A (112)-oriented surface of Fe$_4$Ga$_8$Y [I4/mmm] was studied in ML-DFT (r2SCAN), where its work function φ equals 4.18 eV.
A (010)-oriented surface of CoMn$_3$P$_2$ [Pmc2$_1$] was studied in ML-DFT (r2SCAN), where its work function φ equals 4.12 eV.